{"formula": "BaFe₂Nb₂O₈", "sg": "P2₁/c", "xc": "ML-r2SCAN+U", "Curie–Weiss temperature [K]": -33}
{"formula": "CaNi₄Si₂", "sg": "P4₂/mnm", "xc": "ML-r²SCAN", "Curie–Weiss temperature [K]": 21}
{"formula": "CaFeSb", "sg": "P4/nmm", "xc": "ML-r²SCAN", "Curie–Weiss temperature [K]": 183}
{"formula": "Sb2CoF8", "sg": "C2/m", "xc": "ML-r2SCAN+U", "Curie–Weiss temperature [K]": -9}